Properties predicted by machine learning for possibly hypothetical materials.

We ran ML-r²SCAN on Hf$_{3}$Se$_{2}$ [I4/mmm, No. 139] and found that its predicted energy band gap is 0.00 eV.

We ran ML-r2SCAN with HSE06 band edges on a tellurium-on-ruthenium antisite (TeRu) in RuTeSe [Pm, No. 6] (growth conditions giving the lowest defect formation energy) (remark: further charges may be stable) and found that its midgap formation energy is 2.30 eV.